Neural-network predictions for possibly hypothetical materials (not calculations)

1. SrSc2Si3O10 (P21/m), Sr vacancy: ML-HSE06 hybrid DFT (remark: further charges may be stable) (+1/0) level relative to the valence band maximum 0.7 eV
2. Ca2BiO6P (Cmc21), Ta-on-P substitution: ML-r2SCAN with HSE06 band edges (remark: further charges may be stable) (+1/0) level relative to the valence band maximum 0.8 eV